crystal	space group	case	theory	remark	result
AcF18GaNb2Zn2	Pmn21, #31	Zn_i	ML-DD-RSH-CAM	further charges may be stable	transition level above valence band (+1/0) 5.30 eV
single-layer SnS2 on an Au(111) electrode	-	-	ML-r2SCAN+rVV10	-	unrelaxed work of separation 0.62 J/m²